Predictions of a model fitted to DFT for materials that may not exist (not calculations)

We ran ML-r²SCAN+rVV10 with HSE06 band edges on a cubic Ag (111)/rhombohedral LiNbO3 (11-20) stack (remark: this method failed a lab check) and found that its n-type SBH is 0.68 eV.